Learned estimates of DFT results for materials that may not exist (not first-principles results).

[ML-r2SCAN meta-GGA] MgZn2W3O12 (space group P21/c): electronic permittivity = 4.78
[ML-r2SCAN meta-GGA] In2TeAs4Se7 (space group R3m): electronic permittivity by r2SCAN = 20.8
[ML-r2SCAN meta-GGA] Na4CuAgSb2 (space group Pmma): electronic permittivity by r2SCAN = 9.9
[ML-HSE06, on the structure from r2SCAN] Na3Sr6Al(PO4)6 (space group R-3c): electronic permittivity in HSE06 = 2.58
[ML-HSE06 hybrid DFT] WZrS4 (space group P-6m2): electronic permittivity = 9.6
[ML-r2SCAN meta-GGA] La3Zn2Sb3O14 (space group I-4): electronic permittivity by r2SCAN = 4.16
[ML-HSE06 hybrid DFT] Si3As4 (space group Pa-3): electronic permittivity = 13.4
[ML-HSE06 hybrid DFT] Zn2GeS4 (space group P4122): electronic permittivity = 6.47
[ML-HSE06 hybrid DFT] BaMgGaAu3O6 (space group P21/c): electronic permittivity = 5.48
[ML-HSE06 hybrid DFT] NaLuW2O8 (space group C2/c): electronic permittivity = 3.90
[ML-r2SCAN and r2SCAN+rVV10] CuAlCl4 (space group P-42c): electronic permittivity = 2.96
[ML-HSE06 hybrid DFT] BePbOF4 (space group Pbcm): electronic permittivity = 2.69
[ML-r2SCAN+rVV10 and HSE06] AlP3O6F6 (space group R-3c): electronic permittivity = 2.01
[ML-HSE06 hybrid DFT] Cs2AgNbO4 (space group Fddd): electronic permittivity = 3.00
[ML-r2SCAN meta-GGA] Cs3La(N3)6 (space group P-1): electronic permittivity by r2SCAN = 2.75
[ML-r2SCAN meta-GGA] NiTiO3 (space group C2/m): electronic permittivity = 5.47
[ML-r2SCAN meta-GGA] MgMnAlO4 (space group Imma): electronic permittivity by r2SCAN = 3.99
[ML-HSE06 hybrid DFT] La6In2MoWO18 (space group C2/m): electronic permittivity = 4.46
[ML-r2SCAN meta-GGA] Hg3Mg4Se4O3 (space group P-6m2): electronic permittivity by r2SCAN = 7.34
[ML-HSE06 hybrid DFT] Fe5(TeO3)6Cl2 (space group P1): electronic permittivity = 4.24
[ML-r2SCAN and HSE06] Ag(CrF6)F (space group Imma): electronic permittivity = 2.88
[ML-r2SCAN meta-GGA] Be2HfO4 (space group Pbca): electronic permittivity = 3.79
[ML-r2SCANh] Ba35PdO36 (space group Amm2): electronic permittivity = 3.71
[ML-r2SCAN meta-GGA] KAsO3 (space group R-3): electronic permittivity by r2SCAN = 3.01